Predictions of a model fitted to DFT for materials that may not exist (not first-principles results)

ML-HSE06 + SOC run on InxGa1−xAs (x = 0.25)/InxAl1−xP (x = 0.875) heterostructure grown on GaAs(110) (remark: this method failed a lab check) finished: conduction band offset Ec(second layer) − Ec(first layer) = 0.23 eV